Q: What does ML-HSE06 give for GeAs2O7 (space group R-3c)?
A: The high-frequency dielectric constant is 2.94.

Task: estimate the ML-HSE06 result for C7H9NO (space group No. 14).
Answer: high-frequency dielectric constant 2.76

Q: What does ML-HSE06, on the structure from r²SCAN+U give for trizinc divanadate (Zn3V2O8) (space group No. 2)?
A: The HSE06 electronic dielectric constant is 3.93.

Q: What does ML-r2SCAN give for Sr4N2O (space group No. 147)?
A: The high-frequency dielectric constant is 5.54.

Task: estimate the ML-r²SCANh result for K2Ga2W3O13 (space group No. 81).
Answer: high-frequency dielectric constant 2.55

Q: What does ML-r2SCAN give for RbLi2BO3 (space group No. 62)?
A: The high-frequency dielectric constant is 2.52.

Task: estimate the ML-r2SCAN result for Mg8TiNb2Ga2N12 (space group No. 2).
Answer: high-frequency dielectric constant 7.02

Task: estimate the ML-r2SCAN result for Ca4Al6O12S (space group No. 1).
Answer: high-frequency dielectric constant 2.72

Q: What does ML-HSE06, on the structure from r²SCAN give for NaAsP2O7 (space group No. 1)?
A: The HSE06 electronic dielectric constant is 2.66.

Task: estimate the ML-r2SCAN result for SrAl2Te2SeS (space group R3m).
Answer: optical dielectric constant calculated with r2SCAN 5.48

Q: What does ML-HSE06 give for InSiS3 (space group No. 158)?
A: The high-frequency dielectric constant is 6.12.

Task: estimate the ML-HSE06 result for Ba3SrAl4H4C4 (space group No. 2).
Answer: high-frequency dielectric constant 6.20